Machine-learning estimates, not calculations

With ML-r²SCAN+rVV10, we obtain for cubic Ba<sub>2</sub>MgWO<sub>6</sub>(111) covered by MAX-phase Ti<sub>2</sub>GaN(0001) (remark: this method failed a lab check: work of separation) a separation work of 1.91 J/m2. Calculations on B<sub>27</sub>-TiB(101) covered by orthorhombic BiTi<sub>8</sub>O<sub>7</sub>(010) with ML-r²SCAN+rVV10 yield a separation work of 3.33 J/m2. Calculations on Fm-3m Al(100) on P63/mmc NiAs(10-11) with ML-r²SCAN+rVV10 yield a separation work of 2.48 J/m2. Calculations on tetragonal Hf<sub>3</sub>Te<sub>2</sub>(001) covered by FeB-type ZrGe(010) with ML-r²SCAN+rVV10 yield a separation work of 0.87 J/m2. Calculations on P42/mnm RuO2(101) on P-421m BaTe3(100) with ML-r²SCAN+rVV10 (remark: this method failed a lab check: work of separation) yield a separation work of 0.92 J/m2. With ML-r²SCAN+rVV10, we obtain for rhombohedral Bi<sub>2</sub>GeTe<sub>4</sub>(0001) covered by cubic Ba<sub>3</sub>SnO(110) (remark: this method failed a lab check: work of separation) a separation work of 0.81 J/m2. Calculations on orthorhombic Zr<sub>3</sub>AlN(021) covered by B2 TbMg(100) with ML-r²SCAN+rVV10 yield a separation work of 2.78 J/m2. With ML-r²SCAN+rVV10, we obtain for P4/mbm Ta3B2(100) on Fd-3m Fe3O4(111) a separation work of 3.94 J/m2. Calculations on P63/mmc Ru2B3(10-12) on R-3m PdCoO2(01-15) with ML-r²SCAN+rVV10 yield a separation work of 4.36 J/m2. Calculations on the WO<sub>3</sub>(010)/Zn(0001) interface with ML-r²SCAN+rVV10 (remark: this method failed a lab check: a work of adhesion's change between two substrates) yield an ideal work of separation (W<sub>sep</sub>) of 0.58 J/m2. Calculations on hexagonal Sc<sub>2</sub>O<sub>2</sub>S(0001) covered by bcc Cr(100) with ML-r²SCAN+rVV10 (remark: this method failed a lab check: work of separation) yield a separation work of 1.82 J/m2. With ML-r²SCAN+rVV10, we obtain for wurtzite-derived Zn<sub>2</sub>PN<sub>3</sub>(100) covered by hexagonal NdGa<sub>2</sub>(0001) (remark: this method failed a lab check: work of separation) a separation work of 2.18 J/m2. With ML-r²SCAN+rVV10, we obtain for trigonal Li<sub>2</sub>ZrF<sub>6</sub>(10-10) covered by rock-salt NaI(110) a separation work of 0.23 J/m2. With ML-r²SCAN+rVV10, we obtain for orthorhombic ScSi(010) covered by tetragonal CuAu(101) a separation work of 2.41 J/m2. Calculations on P213 CoSi(111) on Fm-3m Pt(111) with ML-r²SCAN+rVV10 yield a separation work of 4.26 J/m2. Calculations on Fd-3m ZrMo2(111) on R-3c InBO3(10-11) with ML-r²SCAN+rVV10 (remark: this method failed a lab check: work of separation) yield a separation work of 2.7 J/m2. With ML-r²SCAN+rVV10, we obtain for orthorhombic Ag<sub>2</sub>BaSnS<sub>4</sub>(001) covered by cubic RuSi(110) a separation work of 1.56 J/m2. Calculations on cubic HfW<sub>2</sub>(111) covered by cubic ScAs(100) with ML-r²SCAN+rVV10 yield a separation work of 3.05 J/m2. With ML-r²SCAN+rVV10, we obtain for cubic YPd<sub>3</sub>(100) covered by pyrite-type PdSb<sub>2</sub>(100) a separation work of 2.56 J/m2. Calculations on cubic HoTl(110) covered by hexagonal ZrB<sub>2</sub>(11-20) with ML-r²SCAN+rVV10 yield a separation work of 2.88 J/m2. With ML-r²SCAN+rVV10, we obtain for cubic Yb(111) covered by monoclinic CoGe(100) a separation work of 2.58 J/m2. With ML-r²SCAN+rVV10, we obtain for hexagonal LaGa<sub>2</sub>(0001) covered by hexagonal PtSb(10-10) a separation work of 2.27 J/m2. Calculations on pyrite-type RuTe<sub>2</sub>(100) covered by hexagonal CdSe(10-10) with ML-r²SCAN+rVV10 yield a separation work of 0.52 J/m2. With ML-r²SCAN+rVV10, we obtain for cubic PbS(100) covered by tetragonal SnO<sub>2</sub>(100) a separation work of 0.43 J/m2. Calculations on the ZrSiO<sub>4</sub>(101)/Ca(001) interface with ML-r²SCAN+rVV10 (remark: this method failed a lab check: a work of adhesion's change between two substrates) yield an ideal work of separation (W<sub>sep</sub>) of 1.65 J/m2. With ML-r²SCAN+rVV10, we obtain for F-43m BeSe(110) on R-3c TeO3(01-12) a separation work of 1.76 J/m2. Calculations on pyrite-type PdSb<sub>2</sub>(110) covered by cubic HfN(100) with ML-r²SCAN+rVV10 yield a separation work of 1.96 J/m2. Calculations on cubic HoTl(111) covered by β-Ta<sub>2</sub>N(0001) with ML-r²SCAN+rVV10 yield a separation work of 3.41 J/m2. Calculations on hexagonal Nb<sub>2</sub>GaC(0001) covered by cubic LaPt<sub>2</sub>(110) with ML-r²SCAN+rVV10 yield a separation work of 4.1 J/m2. Calculations on cubic RbI(110) covered by cubic Pd<sub>16</sub>S<sub>7</sub>(110) with ML-r²SCAN+rVV10 (remark: this method failed a lab check: work of separation) yield a separation work of 0.75 J/m2. Calculations on cubic PbS(110) covered by HfO<sub>2</sub>(001) [Pbca] with ML-r²SCAN+rVV10 yield a separation work of 0.55 J/m2. With ML-r²SCAN+rVV10, we obtain for the N-terminated Ta<sub>2</sub>N(0001)/Zn(0001) interface (remark: this method has passed no lab check, and failed one on pairs that react) an ideal work of separation (W<sub>sep</sub>) of 1.05 J/m2.